Estimates for ideal, clean interfaces

According to ML-predicted r²SCAN+rVV10, Fm-3m ScSe(100) on Pnma Ca2Ge(001) (remark: this method failed a lab check: work of separation) has a work of separation of 0.8 J/m².
According to ML-predicted r²SCAN+rVV10, the V2AlC(0001) (P63/mmc)/Ba2ZnBi2(010) (Ibam) interface (remark: this method failed a lab check: work of separation) has a work of separation of 1.8 J/m².
According to ML-predicted r²SCAN+rVV10, the Au(111) (Fm-3m)/HfIr3(111) (Pm-3m) interface has a work of separation of 3.4 J/m².
According to ML-predicted r²SCAN+rVV10, K(110) on RuSi(110) (caesium chloride structure) (remark: this method has passed no lab check, and failed one on pairs that react) has a work of separation of 1.1 J/m².
According to ML-predicted r²SCAN+rVV10, the TiAl3(001) (I4/mmm)/BaHCl(101) (P4/nmm) interface (remark: this method failed a lab check: work of separation) has a work of separation of 1 J/m².
According to ML-predicted r²SCAN+rVV10, Al2O3(0001) (corundum structure) with a Zr(0001) overlayer (remark: this method failed a lab check: a work of adhesion's change between two substrates) has a work of separation of 2 J/m².
At the ML-predicted r²SCAN+rVV10 level, the HfH2(112) (I4/mmm)/BaS3(001) (P-421m) interface (remark: this method failed a lab check: work of separation) shows a work of separation of 2.4 J/m².
According to ML-predicted r²SCAN+rVV10, the SmRh(110) (Pm-3m)/CuI(110) (F-43m) interface (remark: this method failed a lab check: work of separation) has a work of separation of 1.4 J/m².
According to ML-predicted r²SCAN+rVV10, MgO(001) (rock salt structure) with a Rh(111) overlayer (remark: this method failed a lab check: a work of adhesion's change between two substrates) has a work of separation of 1.1 J/m².
At the ML-predicted r²SCAN+rVV10 level, the Bi2O2Te(112) (I4/mmm)/PbS(111) (Fm-3m) interface shows a work of separation of 0.5 J/m².
At the ML-predicted r²SCAN+rVV10 level, the ZnTe(111)B (F-43m)/BN(111)B (F-43m) interface shows a work of separation of 1.2 J/m².
At the ML-predicted r²SCAN+rVV10 level, the ScPt(110) (Pm-3m)/NiAs(10-11) (P63/mmc) interface shows a work of separation of 2.6 J/m².
According to ML-predicted r²SCAN+rVV10, the Rh2P(100) (Fm-3m)/Zr3Te(110) (I-4) interface has a work of separation of 5.5 J/m².
At the ML-predicted r²SCAN+rVV10 level, the Co2MnGa(100) (Fm-3m)/ScPt3(100) (Pm-3m) interface shows a work of separation of 5.4 J/m².
According to ML-predicted r²SCAN+rVV10, the RbSmO2(10-14) (R-3m)/CsCl(100) (Pm-3m) interface has a work of separation of 0.4 J/m².
At the ML-predicted r²SCAN+rVV10 level, the TiGe2(010) (Fddd)/InP(111)A (F-43m) interface (remark: this method failed a lab check: work of separation) shows a work of separation of 1.6 J/m².
According to ML-predicted r²SCAN+rVV10, the Nb3Au(111) (Pm-3n)/ZnS(0001)A (P63mc) interface (remark: this method failed a lab check: work of separation) has a work of separation of 2.6 J/m².
According to ML-predicted r²SCAN+rVV10, the NbSe2(0001) (P63/mmc)/TaAs(101) (I41md) interface has a work of separation of 0.8 J/m².
At the ML-predicted r²SCAN+rVV10 level, the Ca(100) (Fm-3m)/HfO2(111) (P21/c) interface (remark: this method failed a lab check: work of separation) shows a work of separation of 1.1 J/m².
According to ML-predicted r²SCAN+rVV10, the Ir(100) (Fm-3m)/Bi2SiO5(100) (Cmc21) interface (remark: this method failed a lab check: work of separation) has a work of separation of 2.4 J/m².
At the ML-predicted r²SCAN+rVV10 level, the Cr3C(010) (Pnma)/TaN(11-20) (P-6m2) interface shows a work of separation of 5 J/m².
At the ML-predicted r²SCAN+rVV10 level, the FePd(101) (P4/mmm)/NaN3(11-20) (R-3m) interface (remark: this method failed a lab check: work of separation) shows a work of separation of 0.6 J/m².
According to ML-predicted r²SCAN+rVV10, the Ir(111) (Fm-3m)/TaB2(10-12) (P6/mmm) interface has a work of separation of 4.6 J/m².
According to ML-predicted r²SCAN+rVV10, the Al(111) (Fm-3m)/TiO2(101) (I41/amd) interface (remark: this method failed a lab check: work of separation) has a work of separation of 1 J/m².
According to ML-predicted r²SCAN+rVV10, the Sc3InN(110) (Pm-3m)/TbHg(110) (Pm-3m) interface has a work of separation of 2.2 J/m².
At the ML-predicted r²SCAN+rVV10 level, the BaZnOS(011) (Cmcm)/NaInSe2(01-12) (R-3m) interface shows a work of separation of 0.6 J/m².
At the ML-predicted r²SCAN+rVV10 level, the NbB(111) (Cmcm)/ZnF2(101) (P42/mnm) interface (remark: this method failed a lab check: work of separation) shows a work of separation of 1.8 J/m².
According to ML-predicted r²SCAN+rVV10, Cmcm InPO4(011) on Fm-3m SrTe(100) has a work of separation of 0.8 J/m².
According to ML-predicted r²SCAN+rVV10, Fm-3m Ni(111) on P-3m1 TiSe2(0001) has a work of separation of 1.6 J/m².
At the ML-predicted r²SCAN+rVV10 level, the Ga(100) (Cmce)/Ru7B3(0001) (P63mc) interface shows a work of separation of 4 J/m².
According to ML-predicted r²SCAN+rVV10, the ZrS3(001) (P21/m)/Sb2Te2Se(0001) (R-3m) interface has a work of separation of 0.3 J/m².
According to ML-predicted r²SCAN+rVV10, the YCu5(0001) (P6/mmm)/VB2(10-12) (P6/mmm) interface has a work of separation of 3.5 J/m².